Machine-learning estimates, not calculations

4H-SiC, interstitial Co carrying total charge +1
functional: ML-HSE06
long-range migration barrier: 2.27 eV

ZrO2 [P21/c], migration of interstitial hafnium, monoclinic, charge 0
functional: ML-estimated r2SCAN
kinetic barrier to long-range diffusion: 2.45 eV